crystal & symmetry & case & theory & remark & result \\
\hline
RbLiMoO4 & Cc & Cl on O's site & ML-r²SCAN with HSE06 band edges & further charges may be stable & charge-state transition level (+/0) referenced to the VBM 3.7 eV \\
Hf$_{2}$Si deposited on InP(100) & - & - & ML-r²SCAN with HSE06 band edges & this method failed a lab check & n-type SBH 0.4 eV \\
ScRh(AsO4)2 & P-1 & at 300 K & ML-r2SCAN & - & isotope-pure lattice thermal conductivity (LTC) 11 W/(m·K) \\
Pm-3m LaAlO$_{3}$(100) with a Pnna GeAsSe(001) overlayer & - & - & ML-r²SCAN+rVV10 & this method failed a lab check & work of separation 0.6 J m⁻² \\
(100) SrWON$_{2}$ surface & Pc, monoclinic & - & ML-r2SCAN & - & ionization energy 4.5 eV \\
Na$_{2}$Ta$_{3}$S$_{6}$ & R32, rhombohedral & - & ML-r2SCAN & - & compression modulus 66 GPa \\
Mo(110) contact to ML PdSe$_{2}$ & - & - & ML-r²SCAN+rVV10 & - & work per unit area to rigidly separate the interface 4.6 J m⁻² \\
amorphous Y85La15 oxide & - & - & ML-r²SCAN+rVV10 & a learned potential made the glass & elastic modulus (E) 104 GPa \\